Calculated results with some random noise added

compound  system  theory  remark  ε(+1/-1) above the valence band maximum [eV]
monoclinic HfO2  Nb on Hf's site next to Sr on Hf's site  approximate HSE06  the host may rearrange around Nb_Hf–Sr_Hf(+1)  0.95